## La7ZnP2 (Pmc21), (001) surface
ML-r2SCAN+rVV10 results
γ_surf: 0.96 J m⁻²